# Neural-network predictions (not calculations)

Q: What does ML-r2SCAN+rVV10 give for a (110)-oriented surface of magnesium beryllium selenide Mg4BeSe5 (#36)?
A: The surface energy is 0.55 J/m2.

Q: What does ML-r2SCAN+rVV10 give for the (100) surface of Cu2Al2Te3S (Pna21)?
A: The surface energy is 0.53 J/m2.

Q: What does ML-r2SCAN give for a (010)-oriented surface of rhodium platinum germanide Rh3Pt2Ge2 (#71)?
A: The surface energy is 1.67 J/m2.

Q: What does ML-r2SCAN give for the (201) surface of HfCu (P4/nmm)?
A: The surface energy is 2.06 J/m2.